Approximate values: calculated results with some random noise added.

Within approximate DFT-r2SCAN, the ΔE_seg (Si0.5Ge0.5 bulk → interface) for the H interstitial at the interface between Si0.5Ge0.5 and the Si(110) substrate (1.19×10¹⁴ per cm²) (remark: the alloy is an ordered stand-in) comes to about -0.04 eV.
Approximate DFT-r2SCAN predicts the ΔE_seg (AlAs bulk → interface) for carbon occupying the arsenic site at the boundary between the AlAs layer and the underlying GaAs(001) (1.56×10¹⁴ per cm²) to be -0.04 eV.
Approximate DFT-r2SCAN ΔE_seg (GaAs bulk → interface) for Mg substituting for Al or Ga at the Al0.25Ga0.75As/GaAs(001) interface (0.78×10¹⁴ per cm²): about 0.03 eV.
Estimated ΔE_seg (GaN bulk → interface) for Al substituting for Ga or In at the In0.25Ga0.75N/GaN(0001) interface (2.85×10¹⁴ per cm²) (approximate DFT-HSE06): about 0.02 eV.
The approximate DFT-r2SCAN number for the ΔE_seg (GaN bulk → interface) of selenium occupying the nitrogen site at the boundary between the AlN layer and the underlying GaN(0001) (2.85×10¹⁴ per cm²) is about 0.08 eV.
The approximate DFT-r2SCAN value of the ΔE_seg (GaN bulk → interface) for Fe substituting for Al or Ga at the AlN/GaN(0001) interface (2.85×10¹⁴ per cm²) is -0.09 eV.
Our approximate DFT-HSE06 estimate of the ΔE_seg (In0.25Ga0.75As bulk → interface) for Sc substituting for Ga or In at the In0.25Ga0.75As/GaAs(001) interface (1.56×10¹⁴ per cm²) is about 0.06 eV.
Checked the approximate DFT-r2SCAN ΔE_seg (In0.5Al0.5As bulk → interface) for an interfacial Ge impurity occupying the Al, Ga or In site in the In0.5Al0.5As-on-In0.5Ga0.5As(001) heterostructure (0.72×10¹⁴ per cm²) and got -0.2 eV.
Evaluating the E_seg (from bulk Si) for Ge on (110) Si with B substitution for either Ge or Si at the interface (1.59×10¹⁴ per cm²) with approximate DFT-r2SCAN gives about -0.46 eV.
The approximate DFT-HSE06 number for the ΔE_seg (In0.25Ga0.75As bulk → interface) of Sc substituting for Ga or In at the In0.25Ga0.75As/GaAs(001) interface (1.56×10¹⁴ per cm²) is about 0.07 eV.
Entry for Se in place of Ge or Si at the interface of Ge on Si(111) (1.95×10¹⁴ per cm²): approximate DFT-r2SCAN E_seg (from bulk Si) = about 0.07 eV.
As for Si0.5Ge0.5 on Ge(001) with a substitutional Pb impurity (Ge or Si site) at the interface (1.55×10¹⁴ per cm²) (remark: the alloy is an ordered stand-in), the ΔE_seg (Si0.5Ge0.5 bulk → interface) with approximate DFT-r2SCAN comes out at about 0.01 eV.
For reference, the approximate DFT-r2SCAN ΔE_seg (GaAs bulk → interface) for C in place of As at the interface of AlAs on GaAs(001) (1.56×10¹⁴ per cm²) is about -0.5 eV.
Going by approximate DFT-HSE06, the E_seg (from bulk Si) for aluminum occupying Ge or Si lattice sites at the interface of Si0.75Ge0.25 on (001)-oriented silicon (1.69×10¹⁴ per cm²) (remark: the alloy is an ordered stand-in) should be -0.13 eV.
Evaluating the E_seg (from bulk Ge) for Se in place of Ge at the interface of GaAs on Ge(110) (1.46×10¹⁴ per cm²) with approximate DFT-HSE06 gives about -0.40 eV.
